Estimates, from a fitted model

# ML-estimated Debye temperature Θ_D [kelvin]; ML-estimated thermal conductivity [W m⁻¹ K⁻¹]; ML-estimated modulus of rigidity [gigapascals]
Ca3SiS5: 350, 1.9, 25.7
BeCu2Sb0.32As1.68: 280, 14, 35.3
YbCu₄Rh: 290, 40, 48.4
As₂CdNi₂Ti: 300, 2.1, 47.6
Co₂EuSb₂: 230, 9, 36.4
Sr₂CuTe₀.₂₂W₀.₇₈O₆: 370, 2.3, 57
Ba₀.₃₆Ca₀.₆₄LaNiO₄: 390, 2.6, 64
TmIn₂: 210, 20, 30.7
SrIr₄P₁₂: 420, 7.1, 90
DyOs₂: 270, 10, 77
CsGaH₈N₄: 310, 1.8, 13.8
YbSi₂: 360, 21, 50.0
CeSn₄: 200, 21, 26.1
YbGe2Ir2: 230, 17, 51
N₀.₈C₀.₂: 280, 6.6, 7.2
TiZnCo₂P₂: 450, 4.5, 86
SmCoC₂: 470, 6.6, 85
SmAg₂Sn: 200, 22, 28.0
VReBi3: 150, 1.7, 25.1
CeInS₃ (Pnma): 280, 1.1, 28.8
C₀.₅GeMnN₁.₅: 410, 8.0, 49.7
BeSiAs₂: 460, 63, 60
LaPPd3: 230, 13, 38.5
Na₃IrH₆: 330, 2.3, 19.2